Estimates for ideal, clean interfaces

Crystal & Functional & Remark & Interfacial work of separation [J/m²] \\
\hline
tetragonal Nb$_{3}$Si$_{2}$(110)/orthorhombic HfSi$_{2}$(010) & surrogate r2SCAN+rVV10 & - & 4.01 \\
orthorhombic PdSi(011)/tetragonal TiGa$_{3}$(101) & surrogate r2SCAN+rVV10 & - & 2.39 \\
I41/amd Zr9S2(001) on Fddd InOF(011) & surrogate r2SCAN+rVV10 & this method failed a lab check: work of separation & 3.81 \\
cubic YPt$_{3}$(110)/tetragonal AlInAs$_{2}$(100) [zincblende (110)] & surrogate r2SCAN+rVV10 & this method failed a lab check: work of separation & 3 \\
cubic LuRh$_{2}$(111)/hexagonal BeO(10$\bar{1}$0) & surrogate r2SCAN+rVV10 & this method failed a lab check: work of separation & 1.84 \\
Pt(111) on top of ZnWO$_{4}$(010) (wolframite structure) & surrogate r2SCAN+rVV10 & this method failed a lab check: a work of adhesion's change between two substrates & 0.82 \\
trigonal Ag$_{2}$F(01$\bar{1}$1)/cubic AlAs(110) & surrogate r2SCAN+rVV10 & this method failed a lab check: work of separation & 1.5 \\
cubic ScNiBi(110)/tetragonal MgH$_{2}$(100) & surrogate r2SCAN+rVV10 & - & 1.31 \\